ML-r2SCAN+rVV10 with HSE06 band edges gives NiAl(110)/MgTiO3(0001) (ilmenite type) an electron barrier of 1.3 eV.

ML-r2SCAN+U predicts that MgFeCrO4 in #91 (at a temperature of 300 K) has an isotopically pure lattice thermal conductivity of 29 W/(m K).

ML-HSE06 predicts that F on O's site in HgBi2O4 in C2/m (remark: further charges may be stable) has a transition level above valence band (+1/0) of 2.5 eV.

ML-r2SCAN+rVV10 with HSE06 band edges predicts that the TiGe2(010) (Fddd)/AlInP2(112) (P-4m2) [zincblende (110)] interface (remark: this method failed a lab check) has an electron barrier of 0.9 eV.